Estimated by a model fitted to DFT

compound	functional	remark	W_sep [J/m2]
Sr₃As₄(010) covered by KMgF₃(110)	estimated r2SCAN+rVV10	-	0.75
La₂Hf₂O₇(110) covered by YNiSb(110)	estimated r2SCAN+rVV10	-	0.96
Y(0001)/Ni₂B(112) (CuAl2 type) interface	estimated r2SCAN+rVV10	this method has passed no lab check, and failed one on pairs that react	4.05
Pnma SrRuO3(010) on Pm-3m TaIr3(100)	estimated r2SCAN+rVV10	-	4.85
C2/m Nb2Se(001) on I4/mcm Mo2B(101)	estimated r2SCAN+rVV10	-	2.41
Cd(0001) on LaGaO3(100) (orthorhombic perovskite structure)	estimated r2SCAN+rVV10	this method failed a lab check: a work of adhesion's change between two substrates	0.66
rhombohedral LaAlO₃(011̄2) covered by In(001)	estimated r2SCAN+rVV10	this method failed a lab check: work of separation	1.2
PbS(100) covered by cubic CsPbBr₃(110)	estimated r2SCAN+rVV10	-	0.22